Estimates from a network trained on simulations for possibly hypothetical materials (not simulated directly)

* AgSnRhO4 (Imma): ML-r2SCAN+SOC VB spin-splitting coefficient α 0.000 eV Å
* Ba3YB9O18 (P63/m): ML-r2SCAN+SOC VB spin-splitting coefficient α 0.000 eV Å
* Ba2SrTeO6 (Fm-3m): ML-r2SCAN+SOC VB spin-splitting coefficient α 0.000 eV Å
* KNa2Y2InC6O18 (C2/c): ML-r2SCAN+SOC VB spin-splitting coefficient α 0.000 eV Å
* SrPo (Fm-3m): ML-r2SCAN+SOC VB spin-splitting coefficient α 0.000 eV Å
* CsAgSrBr4 (P21/m): ML-r2SCAN+SOC VB spin-splitting coefficient α 0.000 eV Å
* Cs5Ga5SnAs7P (P1): ML-r2SCAN+SOC VB spin-splitting coefficient α 0.143 eV Å
* MgGa2Si3O10 (Pccn): ML-r2SCAN+SOC VB spin-splitting coefficient α 0.000 eV Å